A fitted model's guesses for materials that may not exist:

formula  symmetry  functional  electron mass parallel to the c-axis [m₀]
V9Bi3H48Rh8  P3m1  ML-r2SCAN meta-GGA  3.9
orthorhombic MgFe2Br6  Pnnm, no. 58  ML-r²SCAN+U  15.5
tetragonal LiInSnSe4  I-4, no. 82  ML-r²SCAN+rVV10  0.32
triclinic C14H14Cl4O  P-1, no. 2  ML-r²SCAN+rVV10  4.3
tetragonal KLa2InO5  I4/mcm, no. 140  ML-r2SCAN meta-GGA  0.53
triclinic Al5Si4Ge6Se5  P-1, no. 2  ML-r²SCAN+rVV10  0.81
Cs2Na4Au2SeO3  Pnnm  ML-r2SCAN meta-GGA  0.84
C7Li3N2NaO6  P3121  ML-r²SCAN+rVV10  5.6